* GaNbO$_{4}$ (gallium orthoniobate) [C2/m], pair of Ga_Nb and Nb_Ga antisite defects, charge: 0: ML-DFT-r2SCAN ΔE for site exchange of a nearby atom pair 1.53 eV
* phosphorene monolayer on a Mo(110) electrode: ML-r2SCAN+rVV10 unrelaxed W$_{sep}$ 4.83 J/m2
* BaCoSi$_{3}$O$_{8}$ [P$\bar{1}$], calculated at 300 K: ML-DFT-r2SCAN isotopically pure κ$_{ph}$ 2.10 W m-1 K-1
* Ba$_{4}$InTaO$_{8}$ [Cmmm]: ML-DFT-r2SCAN isotropic average of the lattice thermal conductivity tensor at room temperature without isotopic disorder (phonon Boltzmann equation, r2SCAN meta-GGA) 3.3 W m-1 K-1